Estimates, from a fitted model

For each compound: ML-estimated static dielectric constant; ML-estimated bulk modulus [GPa]; ML-estimated band gap [eV]
Ca2MnSe3 = 12, 51, 2.49
cadmium germanium nitride = 11, 160, 2.24
Nd0.93La1.07Zr2O7 = 28, 160, 4.86
Be0.18Mg0.82S = 12, 73, 4.86
Ba1.92Sr0.08ZnGe2O7 = 9, 80, 5.01
GdCaSbO = 22, 67, 1.40
Cmce K2NiW2O8 = 8, 53, 3.19
Cs2TiZnO4 = 10, 52, 4.74